Crystal	Space group	System	Functional	Result
tetragonal Cr2CuAgI2O12	P422, tetragonal	300 K	ML-DFT-r2SCAN	kL (no isotope scattering) 1.87 W/m-K
tetragonal bismuth oxide fluoride (BiOF)	P4/nmm, tetragonal	temperature: 300	ML-r2SCAN+rVV10	isotopically pure average lattice thermal conductivity at 300 K (r2SCAN, BTE) 3.05 W/m-K
triclinic Ag2CdSiO2Se2	P1, triclinic	-	ML-DFT-r2SCAN	isotopically pure average lattice thermal conductivity at 300 K (r2SCAN, BTE) 0.47 W/m-K
rhombohedral Rb6Ni3Ge2As8	R3m, rhombohedral	300 K	ML-DFT-r2SCAN	kL (no isotope scattering) 0.66 W/m-K